Estimates from a network trained on simulations for possibly hypothetical materials.

When the Nb(110)/MoB(112) interface is calculated with ML-r2SCAN+rVV10, the vertical distance across the interface is 1.8 Å.
We ran ML-r2SCAN+rVV10 on the Re(0001)/YB2(10−11) interface and found that its vertical distance across the interface is 1.9 Å.
We ran ML-r2SCAN+rVV10 on the CuPd(110)/Zr-ended CaZrO3(010) interface and found that its vertical distance across the interface is 2.0 Å.
When the K(110)/W-ended WC(0001) interface is calculated with ML-r2SCAN+rVV10, the vertical distance across the interface is 3.3 Å.
We ran ML-r2SCAN+rVV10 on the Hf(0001)/ReO3(110) interface and found that its vertical distance across the interface is 0.9 Å.
We ran ML-r2SCAN+rVV10 on the Au(111)/SrF2(111) interface and found that its vertical distance across the interface is 2.7 Å.
We ran ML-r2SCAN+rVV10 on the Ca(001)/LiTaO3(11−20) interface and found that its vertical distance across the interface is 1.1 Å.
We ran ML-r2SCAN+rVV10 on the Mo(110)/B-ended TiB2(0001) interface and found that its vertical distance across the interface is 1.8 Å.
When the Mo(110)/TaN-ended tungsten carbide-structured TaN(10−11) interface is calculated with ML-r2SCAN+rVV10, the vertical distance across the interface is 2.0 Å.
When the Al(111)/TiN(001) interface is calculated with ML-r2SCAN+rVV10, the vertical distance across the interface is 2.4 Å.
When the Sn(100)/MoB(110) interface is calculated with ML-r2SCAN+rVV10, the vertical distance across the interface is 2.0 Å.
We ran ML-r2SCAN+rVV10 on the Ag(111)/CaTiO3(001) interface and found that its vertical distance across the interface is 2.3 Å.
We ran ML-r2SCAN+rVV10 on the K(110)/β-gallia-structured Ga2O3(100) interface and found that its vertical distance across the interface is 2.2 Å.
We ran ML-r2SCAN+rVV10 on Fe(110) on SiC(110) (zinc blende structure) and found that its vertical distance across the interface is 1.8 Å.
When the Mo(110)/SnO2(101) interface is calculated with ML-r2SCAN+rVV10, the vertical distance across the interface is 1.3 Å.
We ran ML-r2SCAN+rVV10 on the Rh(001)/MoB2(01−12) interface and found that its vertical distance across the interface is 1.6 Å.
We ran ML-r2SCAN+rVV10 on the Cd(0001)/MgF2(100) interface and found that its vertical distance across the interface is 3.0 Å.
We ran ML-r2SCAN+rVV10 on Al3Sc(111) on PtCoO2(11−20) (delafossite structure) and found that its vertical distance across the interface is 1.5 Å.
We ran ML-r2SCAN+rVV10 on the Cr(110)/Zr-ended SrZrO3(010) interface and found that its vertical distance across the interface is 1.6 Å.
When the Ba(110)/Ti-ended Ti3SiC2(0001) interface is calculated with ML-r2SCAN+rVV10, the vertical distance across the interface is 3.1 Å.
We ran ML-r2SCAN+rVV10 on Cr(110) on Hf-ended SrHfO3(010) (orthorhombic perovskite structure) and found that its vertical distance across the interface is 1.6 Å.
When the Pd(001)/N-ended tungsten carbide-structured TaN(10−12) interface is calculated with ML-r2SCAN+rVV10, the vertical distance across the interface is 1.5 Å.
We ran ML-r2SCAN+rVV10 on the Ti(0001)/Mo-ended MoB2(0001) interface and found that its vertical distance across the interface is 2.2 Å.
We ran ML-r2SCAN+rVV10 on Sn(100) on BP(110) (zinc blende structure) and found that its vertical distance across the interface is 2.2 Å.
When Nb(110) on N-ended MoN(11−20) (δ-MoN structure) is calculated with ML-r2SCAN+rVV10, the vertical distance across the interface is 1.0 Å.
When the Mo(110)/ε-TaN-structured TaN(11−20) interface is calculated with ML-r2SCAN+rVV10, the vertical distance across the interface is 1.8 Å.
We ran ML-r2SCAN+rVV10 on CoAl(110) on TiO2(001) (anatase structure) and found that its vertical distance across the interface is 1.5 Å.
We ran ML-r2SCAN+rVV10 on the Sb(0001)/corundum-structured Al2O3(11−20) interface and found that its vertical distance across the interface is 2.5 Å.
We ran ML-r2SCAN+rVV10 on the Ag(111)/HfC(110) interface and found that its vertical distance across the interface is 2.2 Å.
We ran ML-r2SCAN+rVV10 on the Ir(001)/YTaO4(−111) interface and found that its vertical distance across the interface is 1.7 Å.
When the Ru(0001)/ZnO(11−20) interface is calculated with ML-r2SCAN+rVV10, the vertical distance across the interface is 2.0 Å.
When the Cu(001)/Pt2Si(101) interface is calculated with ML-r2SCAN+rVV10, the vertical distance across the interface is 1.9 Å.